Rough figures, taken from calculations and perturbed at random.

The (+/0) defect level above the top of the valence band that approximate DFT-HSE06 assigns to Y substituting for Al (Y_{Al}) in sapphire (aluminium oxide) is 0.48 eV.
Going by approximate DFT-HSE06, the pairing energy (positive means attraction) for (N_{O}-Li_{i})⁺ from N_{O}⁰ + Li_{i}⁺ for a N–Li defect pair (N_{O}–Li_{i}) in α-quartz silicon dioxide should be 0.1 eV.
Entry for VNi2Ga on Ge(110) (remark: this method failed its lab check): approximate r2SCAN with HSE06 band edges EF − Ev at the interface = 0.21 eV.
Next is copper on top of zinc selenide (001) (remark: this method failed a lab check: a barrier's change between two contacts on one III–V crystal; this method failed a lab check: a barrier's change between two nitrides or other such compounds on Si or Ge), where approximate r2SCAN with HSE06 band edges puts the EF − Ev at the interface at about 1.28 eV.
